Estimates, from a fitted model

# ML-estimated lattice constant c [nm]; ML-estimated Debye temperature θ_D [K]; ML-estimated highest optical mode frequency [cm⁻¹]
Ba3ScIr2O9 (P63/mmc) is 1.39 350 732
AsCoFe (No. 189) is 0.346 340 311
BiCu2O2 (No. 194) is 0.98 210 562
Gd8Ni4O21Sr5 (No. 87) is 0.70 370 727
Cl4O2OsRb2 (No. 139) is 1.02 140 840
FeO4ScZn (No. 166) is 1.74 560 671
Sc0.1Nb0.9Fe2 (No. 194) is 0.97 460 363
AgGeSm (No. 189) is 0.400 300 201
Fe10LuW2 (No. 139) is 0.53 380 326
CdFHgP (No. 129) is 1.09 180 390
AsF6K2 (No. 141) is 0.69 240 623
AsCuIrO (No. 129) is 0.99 240 564
BiFO2Sr (No. 129) is 1.13 260 606
As2BaMn2O8 (No. 110) is 1.89 360 909
BCd4 (No. 129) is 0.86 200 500
PrP2Rh2 (I4/mmm) is 1.01 360 405